| Compound | Space group | Case | Theory | Remark | Result |
|---|---|---|---|---|---|
| fcc rhodium metal | - | dilute-limit Ag incorporation | ML-r2SCAN | - | heat of solution from its element 1.1 eV |
| orthorhombic In4Se5S(100) slab | Cmc21 | - | ML-r2SCAN+rVV10 | - | ionization potential 6.1 eV |
| melt-quenched amorphous CoZrB (atomic ratio Co:Zr:B = 62:4:34) | - | - | ML-r2SCAN | a learned potential made the glass | formation energy -0.1 eV/atom |
| MgSe/Zn0.125Cd0.8125Mg0.0625Se on InAs0.9375Sb0.0625(001) | - | - | ML-HSE06 with spin–orbit coupling | this method failed a lab check | hole barrier from the first layer into the second -0.7 eV |
| tetragonal SrMg8Ga14Te2S28 | I-42m | - | ML-r2SCAN+rVV10 | - | shear modulus 23 GPa |
| hexagonal Zr(0001) deposited on cubic K2S(111) | - | - | ML-r2SCAN+rVV10 with HSE06 band edges | this method failed a lab check | electron barrier 0.3 eV |
| hexagonal Th2CAs | P63/mmc | neutral thorium-site vacancy, Th-rich limit | ML-r2SCAN | - | formation energy 4.1 eV |
| NiMo6S8 | P-1 | - | ML-r2SCAN | - | predicted band gap 0.0 eV |